Estimates, from a fitted model

# ML-estimated modulus of compression [GPa]; ML-estimated average volume per atom [Å^3]
Ba4YbB3O10 81, 14.83
As2Te 45.8, 25.0
PrIn7Pt2 79, 22.9
Ru2P3 199, 14.31
NdFeAsO0.9F0.1 96, 16.96
K2NbO4 39.1, 17.82
DyHf2 75, 25.3
Nb0.95Ta0.05V 165, 16.12
KSrF3 43.7, 18.83
Co2B3 269, 7.63
Ce0.6Pr0.4Nb3O9 [No. 14] 159, 12.60
Na2BSe [No. 194] 28.9, 21.4
Eu0.6La0.4FeAs2 71, 20.6
Al2CdSn2S6 31.8, 23.6
YCrO1.2Cl2.8 35.7, 20.7
SrGd3H11 65, 11.02
PrEu3S4 [No. 223] 60, 25.7
YOs4Sb12 [No. 204] 109, 23.3
V4Co2Cu2As2O19 76, 12.20
La2MgO6Si 166, 11.39
B4GeNi3 213, 8.92
HfTaO4 210, 11.70
TaBr4 16.3, 29.3
Ni4Sb8.03Sn3.97 73, 22.7
Cu3Te2Au [I4132] 63, 20.0
SrZnAsCl 45.8, 24.1
Sr8Mn3Tc2O18 108, 13.79
Al2S2Se [F-43m] 41.4, 22.8
Pr0.75Ba0.2Fe0.8Ni0.25O3 152, 12.27
Mn2.85Sn0.15O4 158, 10.77
Ca4InGe2.4Si1.6 54, 25.0
Zn8Ge3Se2S12 55, 21.1